Rough figures, taken from calculations and perturbed at random

approximate HSE06 predicts that Al substituting for Si and Ti substituting for Hf on neighbouring sites in HfSiO4 (I41/amd) has a E(-1/-2) − E_VBM of 3.95 eV.